formula	symmetry	method	bulk modulus B [GPa]
NiPtSe4	R-3m	ML-PBEsol	49
Cs9Rb5Bi6Au4	R-3m	ML-r2SCAN+rVV10	14
Bi2Tl7O18	Ia-3	ML-r2SCAN	124
Ti5Fe3Ge2N9	C2/m	ML-PBEsol	230
TaSb	P-6m2	ML-PBEsol	146
Al3B5C4	Pnma	ML-r2SCAN	199
ZrW3O8	P3m1	ML-r2SCAN	226
Li4FeNbMo2O12	P1	ML-r2SCAN	95